compound & functional & remark & energy of formation per atom [eV atom⁻¹] \\
\hline
Ga3Si3Te94 glass (at.%) & ML-r²SCAN+D3 & a learned potential made the glass & 0.09 \\